Predictions of a model fitted to DFT for possibly hypothetical materials:

Formula; Space group; Case; Method; Activation energy for migration [eV]
Fe; P63/mmc; Fe migration by the interstitial mechanism, path: the easiest; ML-r²SCAN on a learned potential's paths; 0.3
Y2Zr2O7; Fd-3m; O migration by the interstitial mechanism, charge: -2, path: the easiest; ML-r²SCAN on a learned potential's paths; 1.7
Ba2PN3; P-1; N migration by the interstitial mechanism, path: the easiest; ML-r²SCAN on a learned potential's paths; 0.9
YGa; Cmcm; Ga migration by the vacancy mechanism, path: the easiest; ML-r²SCAN on a learned potential's paths; 0.8